Machine-learning estimates, not calculations

surrogate r²SCAN+rVV10 gives tetragonal Zr2Ni (211) deposited on B1 potassium fluoride (100) (remark: this method failed a lab check: work of separation) a work of separation of 0.6 J/m².
surrogate r²SCAN+rVV10 gives Pm-3m VTc(111) on R-3m TlBiS2(0001) (remark: this method failed a lab check: work of separation) a work of separation of 1.7 J/m².